Task: estimate the ML-r2SCAN result for the Ga_Pd–Pd_Ga double antisite in BaPdGa₃ in Cmcm (charge: 0).
Answer: energy to exchange two nearby atoms 0.5 eV

Q: What does ML-r2SCAN give for amorphous W54B24Fe22 (remark: a learned potential made the glass; the modulus is about 15% above a fully relaxed glass's)?
A: The Young's modulus is 243 GPa.

Task: estimate the ML-r2SCAN result for Li₂Gd₂YBiTe₄ in P-3m1.
Answer: estimated band gap 0.5 eV

Task: estimate the ML-r2SCAN+rVV10 result for amorphous Ag24Ga15Se61 (remark: a learned potential made the glass).
Answer: formation energy -0.2 eV/atom

Q: What does ML-optB86b-vdW give for NiSe in C2/m?
A: The energy of formation is -0.3 eV per atom.

Task: estimate the ML-r2SCAN+rVV10 result for (NH₄)₂CuF₄·2H₂O in C2/c.
Answer: bulk modulus 34 GPa

Q: What does ML-r2SCAN give for the (111) surface of BaCu9Al4 in I4/mcm?
A: The surface energy is 1.4 J/m².

Task: estimate the ML-r2SCAN result for Mg(HF₂)₂ in Fddd.
Answer: bulk modulus 59 GPa